* GaGe12La6Ni9Te2 in P21: ML-r2SCAN stiffness matrix element C66 52.7 GPa
* AcO12Y7 in C2/c: ML-r2SCAN+SOC valence-band spin splitting Δv 0.01 meV
* Au2Ba3Sn3 in Cmcm: ML-r2SCAN −Re(ε)/Im(ε) at a wavelength of 633 nm 0.01
* GeS2 in P21/c: ML-r2SCAN+rVV10 vibrational free energy at 600 K -125 meV per atom
* Au3La2Pd in Fmmm: ML-r2SCAN bare conduction-electron plasma energy Ep 4.26 eV
* In2O4Zn in Fd-3m, H(i): ML-r2SCAN with HSE06 band edges (remark: further charges may be stable) donor ionization energy (+/0) 0.00 eV
* Cd(0001) on ZrO2(210) (polar orthorhombic hafnia structure): ML-r2SCAN+rVV10 (remark: this method failed a lab check) adhesion energy Wad (capped at twice the metal's surface energy) 0.71 J/m2
* InxAl1−xAs (x = 0.625)/Sn1−xGex (x = 0.25) interface, strained to GaAs (110): ML-HSE06+SOC predicted band gap Eg of Sn0.75Ge0.25 0.183 eV